formula, symmetry, system, functional, remark, result
monoclinic ZnAs2(100)/tetragonal BaTiO3(100) interface, -, -, ML-r2SCAN+rVV10 with HSE06 band edges, -, valence offset (film less substrate) 2.94 eV
DyAgGe, "P-62m, #189", -, ML-r²SCAN, -, plasma frequency 1.28 eV
CuAu(101) on Ti-ended Ti2GaC(0001) (211 MAX structure), -, -, ML-r2SCAN+rVV10, this method failed a lab check, work of separation 4.18 J/m²
Ge5Te3, "R-3m, #166", -, ML-r²SCAN, -, bulk modulus 33.4 GPa
"Ni-B-P-Co glass (17 at.% B, 14 at.% P and 3 at.% Co, balance Ni)", -, -, ML-r²SCAN, a learned potential made the glass, formation energy -0.25 eV/atom
(1 1 1)-oriented InCr2Se4 surface, "Fd-3m, #227", -, ML-RPBE, -, adsorption energy of OH by RPBE -0.80 eV
hexagonal BaAgP(10-10)/orthorhombic SiS2(010) interface, -, -, ML-r2SCAN+rVV10 with HSE06 band edges, -, valence offset (film less substrate) 3.47 eV
(10-14)-oriented AlNb2MnFe4 surface, "R3m, #160", -, ML-r²SCAN, -, surface energy 2.52 J/m²
Ag, P63/mmc, dilute Ba solute, ML-r²SCAN, -, heat of solution from its element 0.87 eV
Cs2K4Pd3C6, C2221, -, ML-HSE06, -, estimated band gap 2.27 eV
RbLi2SnF8, "P-1, #2", -, ML-r²SCAN, -, mean electron mass 17.0 electron masses
amorphous Ta54Al36S10 oxide, -, -, ML-r2SCAN+rVV10, a learned potential made the glass, formation energy -2.98 eV/atom
(1 0 0)-oriented C6K8ClLiN2 surface, "C2/c, #15", from the bulk band edges, ML-HSE06, -, ionization potential 2.73 eV
AcLaGe2Sb2O12, P21, Sb vacancy, ML-r2SCAN with HSE06 band edges, further charges may be stable, transition level above valence band (+1/0) 1.53 eV
trigonal Ti2O(0001) on a hexagonal MgTe(10-10) substrate, -, -, ML-r2SCAN+rVV10, this method failed a lab check, work of separation 1.75 J/m²
R-3m NaYS2(10-14) on P-43m Cu3TaTe4(100), -, -, ML-r2SCAN+rVV10 with HSE06 band edges, -, valence offset (film less substrate) -0.99 eV
Ta2MnRh9, "P4/mmm, #123", -, ML-r²SCAN, -, energy of formation -0.49 eV per atom
TiZnCr2Pd2O12, "Cm, #8", at 300 K, ML-r2SCAN+U, -, isotopically pure lattice thermal conductivity 4.7 W/(m K)
Ga2Te3 (digallium tritelluride), "P61, #169", -, ML-DD-RSH-CAM with spin-orbit coupling, -, estimated band gap 1.45 eV
GaN–a-B0.5Zr0.5O1.07N0.46 interface, -, -, ML-r2SCAN with hybrid band edges, a learned potential made the glass; this method failed a lab check, electron barrier 1.65 eV
BaSnxTi1−xO3 (x = 0.25)/PbHfO3 heterojunction on a (001) SrTiO3 substrate, -, -, an ML model of a dielectric-dependent hybrid with spin–orbit coupling, this method failed a lab check, electron barrier from the first layer into the second 0.39 eV
orthorhombic SrSn(010)/cubic Li2S(110), -, -, ML-r2SCAN+rVV10 with HSE06 band edges, this method failed a lab check, electron barrier 0.87 eV
MoO2(100)–Ni(111) interface, -, -, ML-r2SCAN+rVV10, this method failed a lab check, work of separation 1.95 J/m²
Ge3Bi12Pt2Se23, "P1, #1", -, ML-r2SCAN+rVV10, -, shear modulus 14.7 GPa